Estimates, from a fitted model

For each compound: ML-estimated zero-frequency dielectric constant; ML-estimated band gap [eV]
Ca3Te1.4Se0.6O9 12.5, 4.08
BaMgO8Se2 (R-3) 8.4, 5.10
Ba5O14V3 14.2, 3.48
Br3ErIRb 6.7, 4.24
Ba3SnTe4 25.9, 1.55
silver(II) nitrate 6.0, 2.25
RbN9 5.2, 4.79
Ba2HoNbCe0.0162Sm0.0018O6.036 39.8, 3.79
Ca4O10Sm3Y 19.9, 5.30
HMgO4P 6.4, 8.25
NaMgH2Yb3O7 15.3, 4.02
Ba2InNb0.9Ta0.1La0.036O6.054 30.2, 3.66
CuNb2O8Zr 29.1, 1.98
GdPdNbO6 19.4, 2.10
Mg2P2Sr 12.5, 2.09
IO2Ta 25.9, 2.02